Learned estimates of DFT results for known or invented materials (not simulated directly):

C10H18MgCl12O6 [P-1] by ML-r2SCAN+rVV10 → electron effective mass m* 9.0 m_e
Hg24Zn7TiSe32 [Cm] by ML-r2SCAN+rVV10 → bulk modulus B_0 53 GPa
SiSe [Fm-3m], neutral Se vacancy, Se-rich by ML-r2SCAN+rVV10 → E_f 1.77 eV
PbSnO3/KTaO3 interface (substrate: SrHf0.25Ti0.75O3(001)) by an ML model of a dielectric-dependent hybrid + spin-orbit coupling (remark: this method failed a lab check) → valence band offset E_v(PbSnO3) − E_v(KTaO3) 0.65 eV
KLi14AgSn3O14 [C2/c], T = 300 K by ML-DFT-r2SCAN → lattice contribution to thermal conductivity in the isotopically pure limit 2.76 W/m-K
Ir(111) on Zr-ended Zr2SnC(0001) (211 MAX structure) by ML-r2SCAN+rVV10 (remark: this method failed a lab check) → work of separation 5.80 J/m^2
SnGe15Si8 [P-42m], (001)-oriented surface by ML-DFT-r2SCAN → VBM depth below vacuum 4.86 eV
Ag7Ga3 [Amm2] by ML-DFT-r2SCAN → shear modulus 24.2 GPa
La2GeBrCl [P3m1] by ML-DFT-r2SCAN → electronic contribution to the dielectric constant from r2SCAN 9.8
Sr2CaSc2SeO5 [P4/mmm] by ML-DFT-r2SCAN → shear modulus 50 GPa
TaI2Cl2 [Immm], S dopant on a Cl site (S_Cl) by ML-DFT-HSE06 (remark: further charges may be stable) → acceptor ionization energy (0/-) 1.13 eV
Ca2RhCuN [P4/mmm] by ML-r2SCAN, quasi-harmonic to first order → average linear CTE at 300 K (r2SCAN) 12.2 ppm/K
film of crystalline Y on ZrO2, with 2 O/nm² at the interface by ML-DFT-r2SCAN (remark: a learned potential made the glass; this method failed a lab check) → EWF 3.44 eV
amorphous Zn66W28Ga6 oxide by ML-r2SCAN+rVV10 (remark: a learned potential made the glass) → Young's modulus E 62 GPa
BeTlVHgP4 [I-4] by ML-DFT-r2SCAN → isotropic average of the lattice thermal conductivity tensor at 300 K without isotopic disorder (phonon Boltzmann equation, r2SCAN meta-GGA) 5.5 W/m-K
Al0.8125Ga0.1875As0.0625Sb0.9375/Al0.375Ga0.625Sb interface (substrate: GaAs0.0625Sb0.9375(001)) by ML-HSE06 + spin-orbit coupling (remark: this method failed a lab check) → valence band offset E_v(Al0.8125Ga0.1875As0.0625Sb0.9375) − E_v(Al0.375Ga0.625Sb) -0.24 eV
CuCrO2(11-20) [R-3m] with a V(110) [Im-3m] overlayer by ML-r2SCAN+rVV10 (remark: this method failed a lab check) → work of separation 3.26 J/m^2
Cd on BP(001) by ML-DFT-r2SCAN → γ_int 0.96 J/m^2
Te18Ta10.7Ti2.8O68.5 glass by ML-r2SCAN with HSE06's shift (remark: a learned potential made the glass; this method failed a lab check) → estimated E_g (Tauc) 3.78 eV
CaMoO4 [P2/c], at 300 K by ML-DFT-r2SCAN → lattice contribution to thermal conductivity in the isotopically pure limit 2.73 W/m-K
RbYS2(10-14) [R-3m] covered by Na2PtO2(011) [Immm] by ML-r2SCAN+rVV10 with HSE06 band edges → valence band offset E_v(Na2PtO2) − E_v(RbYS2) 0.62 eV
tin-germanium-antimony glass (52 at.% Sn, 29 at.% Ge and 19 at.% Sb) by ML-DFT-r2SCAN (remark: a learned potential made the glass) → static dielectric constant ε_0 29.1
Mg3Se2S [Immm] by ML-DFT-HSE06 → estimated band gap E_g 3.01 eV
K2PaTe3 [C2/m], T = 300 K by ML-r2SCAN+rVV10 → lattice contribution to thermal conductivity in the isotopically pure limit 1.66 W/m-K